Within ML-DFT-r2SCAN, Sc2CdO (R-3m) is found to have a formation energy from the elements of -1.67 eV atom⁻¹.

Mn2Te3 (P4/nmm) was studied in ML-r2SCAN+rVV10, where its formation energy from the elements equals -0.39 eV atom⁻¹.

Within ML-DFT-r2SCAN, La6Ga5Co25Pt5 (Cmcm) is found to have a formation energy from the elements of -0.28 eV atom⁻¹.

Within ML-DFT-r2SCAN, ErRhZn3 (P21/m) is found to have a formation energy from the elements of -0.52 eV atom⁻¹.